Predictions of a model fitted to DFT for real and hypothetical materials:

With ML-DD-RSH-CAM, we obtain for In on Sn's site in Al4SnSe7 [Pc] (remark: further charges may be stable) a (0/-) charge transition level above the VBM of 1.50 eV.
Calculations on Bi1 O1 Sb1 Sr4 [No. 148] with ML-r²SCAN+rVV10 yield an average electron effective mass of 0.272 mₑ.
Calculations on a dilute Mo solute in body-centered tetragonal In with ML-DFT (r2SCAN) yield a solution enthalpy referenced to the pure solute element of 2.15 eV.
With ML-r²SCAN+rVV10 with HSE06 band edges, we obtain for I41/a SrWO4(001) on P-1 CaGe2O5(10-1) a valence band discontinuity ΔEv (positive if higher in SrWO4) of -0.82 eV.